Machine-learning estimates for materials that may not exist (not calculations):

Q: What does ML-r2SCAN give for Hf3MgSi7Y2 (P4/mbm)?
A: The shear modulus G is 71 GPa.